Estimated by a model fitted to DFT

When interstitial zinc diffusion in SiC (silicon carbide) (#216) (3C, q = 0) is calculated with ML-DFT-r2SCAN, the migration barrier is 1.53 eV.
When V_B-mediated Be_B diffusion in BAs (boron arsenide) (#216) (zinc-blende, q = -4) is calculated with ML-estimated DFT-r2SCAN, the migration barrier is 3.38 eV.
When Ga migration by the interstitial mechanism in Cu2O (Pn-3m) (cuprite, charge +3) is calculated with estimated DFT-HSE06, the migration barrier is 0.6 eV.
When Re migration by the vacancy mechanism in ZrN (Fm-3m) (rock-salt, on Zr's site, paired with a vacancy of Zr) is calculated with estimated DFT-r2SCAN, the migration barrier is 4.02 eV.
When V_Ga-mediated Mn_Ga diffusion in GaAs (gallium arsenide) (#216) (zinc-blende, q = -4) is calculated with estimated DFT-HSE06, the migration barrier is 2.03 eV.
We ran ML-DFT-r2SCAN on V_In-mediated Ga_In diffusion in In₂O₃ (indium oxide) (#206) (bixbyite, q = -3) and found that its migration barrier is 2.12 eV.
We ran ML-predicted DFT-HSE06 on As migration by the interstitial mechanism in SiO2 (P3221) (α-quartz, charge +3) and found that its migration barrier is 0.56 eV.
When interstitial scandium diffusion in HfO₂ (hafnium oxide) (#29) (polar orthorhombic, q = +3) is calculated with ML-estimated DFT-r2SCAN, the migration barrier is 2.52 eV.
When interstitial carbon diffusion in Y₃Al₅O₁₂ (YAG) (#230) (garnet, q = +2) is calculated with estimated DFT-r2SCAN, the migration barrier is 1.25 eV.
We ran ML-DFT-r2SCAN on interstitial tungsten diffusion in ZnSe (zinc selenide) (#216) (zinc-blende, q = +1) and found that its migration barrier is 0.97 eV.
When S migration by the vacancy mechanism in Si2N2O (Cmc21) (orthorhombic, on N's site, paired with a vacancy of N, charge -2) is calculated with estimated DFT-HSE06, the migration barrier is 4.99 eV.
When interstitial arsenic diffusion in BeO (beryllium oxide) (#186) (wurtzite, q = +1) is calculated with ML-DFT-r2SCAN, the migration barrier is 1.24 eV.
We ran surrogate DFT-HSE06 on Ni migration by the interstitial mechanism in MgO (Fm-3m) (rock-salt, charge +1) and found that its migration barrier is 0.28 eV.
When V_O-mediated C_O diffusion in Sc₂O₃ (scandium oxide) (#206) (bixbyite, q = 0) is calculated with ML-estimated DFT-HSE06, the migration barrier is 2.04 eV.
When V_N-mediated Se_N diffusion in Si₃N₄ (silicon nitride) (#176) (β-phase, q = +2) is calculated with surrogate DFT-r2SCAN, the migration barrier is 5.17 eV.
We ran ML-predicted DFT-r2SCAN on interstitial tantalum diffusion in Ge (germanium) (#227) (diamond-cubic, q = +3) and found that its migration barrier is 1.42 eV.
When interstitial antimony diffusion in CaF₂ (calcium fluoride) (#225) (fluorite-type, q = -1) is calculated with ML-DFT-r2SCAN, the migration barrier is 0.72 eV.
We ran ML-DFT-r2SCAN on V_C-mediated Si_C diffusion in TaC (tantalum carbide) (#225) (rock-salt) and found that its migration barrier is 4.24 eV.
When interstitial tantalum diffusion in CdTe (cadmium telluride) (#216) (zinc-blende, q = +3) is calculated with ML-predicted DFT-r2SCAN, the migration barrier is 1.34 eV.
When V_Ni-mediated Ba_Ni diffusion in NiSi₂ (nickel disilicide) (#225) (fluorite-type) is calculated with ML-predicted DFT-r2SCAN, the migration barrier is 3.19 eV.
When La migration by the interstitial mechanism in AlAs (F-43m) (zinc-blende, charge +3) is calculated with ML-predicted DFT-r2SCAN, the migration barrier is 1.5 eV.
When interstitial tungsten diffusion in SrTiO₃ (strontium titanate) (#140) (tetragonal, q = +4) is calculated with ML-estimated DFT-r2SCAN, the migration barrier is 2.74 eV.
We ran ML-estimated DFT-HSE06 on V_C-mediated Se_C diffusion in C (carbon) (#227) (diamond-cubic, q = +2) and found that its migration barrier is 9.65 eV.
When interstitial carbon diffusion in HfSiO₄ (hafnium silicate) (#141) (zircon-type, q = +2) is calculated with ML-predicted DFT-r2SCAN, the migration barrier is 1.6 eV.